These calculated values have been blurred a little, so none is exact

We ran approximate HSE on a defect pair of a vacant N site and Li incorporated on the Al sublattice in wurtzite aluminum nitride (space group No. 186) and found that its transition level above valence band (+1/0) is 2.05 eV.
We ran approximate HSE on a defect pair of Mg incorporated on the Zr sublattice and Mg incorporated on the Zr sublattice in baddeleyite (zirconia) (remark: the host may rearrange around Mg_Zr–Mg_Zr(0)) and found that its binding energy (positive if they attract) (between neutral defects) is 0.88 eV.